According to ML-RPBE, the (001) face of tetragonal C$_{10}$Fe$_4$Lu$_2$Ru$_{23}$ [P$\bar{4}$] has a ΔE_C (RPBE) of 1.57 eV.